Rough figures, taken from calculations and perturbed at random.

For interstitial In in the amorphous film of an a-Ti₀.₅₀(Si,Ge)0.50/Si₀.₅Ge₀.₅ contact (site 2, 3 Ge and 4 Si neighbors, sample 15), the impurity segregation energy from the bulk at the approximate r²SCAN (VASP, relaxed, spin orbit: False) level of theory is about -1.0 eV.
Based on approximate PBE0, the metastable (3+/2+) triple donor level above the valence band for carbon at the oxygen position in m-HfO₂ is estimated at 3.21 eV.
System: Zn0.25Cd0.75S/Zn0.25Cd0.375Mg0.375S on Zn0.25Cd0.75S(001); functional: approximate HSE06 + spin-orbit coupling; conduction band discontinuity ΔEc (positive if higher in the second layer): 0.5 eV.
We report the approximate HSE06 + spin-orbit coupling impurity segregation energy from the bulk for Al for Si in the film (site 20, with 6 Ti and 4 Si as neighbours) at a contact of amorphous Ti0.50Si0.50 on Si, wide sample 3 as -1.16 eV.
If you need the (0/−) acceptor level above the valence band for a vacancy of Be next to a vacancy of O in wurtzite BeO (P63mc), approximate PBE0 gives about 6.0 eV.
At the approximate r²SCAN+rVV10 with HSE06 band edges level, the conduction band discontinuity ΔEc (positive if higher in the top layer) for monolayer PtTeS stacked on monolayer WS₂ is about -1.32 eV.
With exchange and correlation described by approximate r²SCAN, the binding energy of the solute-vacancy pair (positive when bound) for migration of the Mn_Rh–v_Rh pair in Rh is 0.05 eV.
The predicted pairing energy ((Ti_Al–Hᵢ)′ formed from Ti_Al× + Hᵢ′, positive = bound) for a defect pair of titanium at the aluminum position and a hydrogen interstitial defect in AlN, using approximate r²SCAN, is 0.7 eV.
The approximate r²SCAN (VASP, relaxed, k points: 4, spin orbit: False) data give the impurity segregation energy from the bulk for substitutional Sb on Si site 1 of plane 2, with 4 Si nearest neighbors, in sample 4 of an amorphous Pt₀.₅₀Si₀.₅₀ contact to Si as -0.96 eV.
For the Schottky barrier height for holes for PdSi on a Si(111) substrate, with segregated In (remark: this method failed its lab check), the approximate r²SCAN with HSE06 band edges value is about 0.29 eV.
As for bismuth substituted for arsenic at the interface of Al₀.₂₅Ga₀.₇₅As grown on GaAs(001) (1.56×10¹⁴ cm⁻²), the bulk-to-interface segregation energy ΔE_seg (Al₀.₂₅Ga₀.₇₅As bulk reference) with approximate HSE comes out at about -0.01 eV.
The table lists the approximate HSE06 + spin-orbit coupling valence band discontinuity ΔEv (positive if higher in the first layer) for the In₀.₉₃₇₅Ga₀.₀₆₂₅As₀.₀₆₂₅P₀.₉₃₇₅–In₀.₆₂₅Al₀.₃₇₅As₀.₈₁₂₅P₀.₁₈₇₅ heterointerface, (001) orientation, at the in-plane lattice constant of InP as -0.07 eV.
The ΔE_seg (bulk Si → interface) obtained with approximate r²SCAN for interstitial bromine at the interface of Si₀.₅Ge₀.₅ grown on (110)-oriented silicon (0.6×10¹⁴ cm⁻²) (remark: another sort of site lies lower; the alloy is an ordered stand-in) is -0.2 eV.
